This document contains no calculations or measurements, only machine-learned estimates of what each named method would give. Some random noise has been added.

The interface segregation energy obtained with ML-predicted r2SCAN for the W_i defect at an interface site in the Sc<sub>3</sub>Si<sub>5</sub> (AlB2 type with ordered vacancies)/Si(001) stack (remark: an idealized interface) is -1.83 eV.
Property: segregation energy (final minus initial energy as the dopant leaves the semiconductor interior for the best interface site); system: the C interstitial at the NiGe (MnP type)/Si(111) interface (remark: an idealized interface); ML-predicted r2SCAN value: about -1.6 eV.
If ML-predicted r2SCAN is used for a substitutional Zn atom in the interfacial region of Lu/Si(001) (remark: an idealized interface), the resulting interface segregation energy (referenced to the dopant inside the semiconductor, negative if the best interface site attracts it) is -1.9 eV.
Q: What is the ML-predicted r2SCAN bulk-to-interface transfer energy (dopant energy at the best interface site minus that in the semiconductor) for Mg on the Ge sublattice in the interfacial region of RuO<sub>2</sub>/Ge(001) (remark: an idealized interface)? A: -4.06 eV.
With ML-predicted r2SCAN, the segregation energy (final minus initial energy as the dopant leaves the semiconductor interior for the best interface site) for the Zn interstitial at an interface site in the Nb<sub>5</sub>Si<sub>3</sub>/Ge(111) stack (remark: an idealized interface) is -2.6 eV.
We report the ML-predicted r2SCAN segregation energy per dopant atom for Mo (bcc) on Ge(001) with Ga occupying one Ge site at the interface (remark: an idealized interface) as -0.9 eV.
For C occupying one Ge site at an interface site in the Ir<sub>2</sub>Si/Ge(001) stack (remark: an idealized interface), the bulk-to-interface segregation energy expected from ML-predicted r2SCAN is about -0.1 eV.
Using ML-predicted r2SCAN, we find that the interface segregation energy (lowest-energy interface site minus semiconductor bulk site) for one Pd atom in an interstitial position at the junction of TaPd<sub>3</sub> and Ge(001) (remark: an idealized interface) is -1.0 eV.
Applied to a single N interstitial where MoSi<sub>2</sub> meets Ge(001) (remark: an idealized interface), ML-predicted r2SCAN gives the bulk-to-interface transfer energy (dopant energy at the best interface site minus that in the semiconductor) as -2.5 eV.
Result for C at an interstitial site at an interface site in the RhSn<sub>2</sub>/Si(001) stack (remark: an idealized interface), ML-predicted r2SCAN level, best-site segregation energy: about -2.1 eV.
For an extra C atom between lattice sites at the boundary between Si(001) and a film of Mg<sub>0.8</sub>Al<sub>0.2</sub>O<sub>1.1</sub> (remark: an idealized interface; a learned potential made the glass), we find the ML-predicted r2SCAN best-site segregation energy (interface minus semiconductor interior) to be -0.22 eV.
With the ML-predicted r2SCAN functional, the segregation energy (best interface site versus semiconductor bulk, negative values favour pile-up) for Mg on the Si sublattice sitting between the Ta<sub>5</sub>Si<sub>3</sub> film and the SiGe(001) surface (remark: an idealized interface) works out to -2.0 eV.
